ML estimates for known or invented materials.

Calculations on orthorhombic NiMoWO7 (Pnma) with ML-HSE06 yield an ε∞ of 3.92.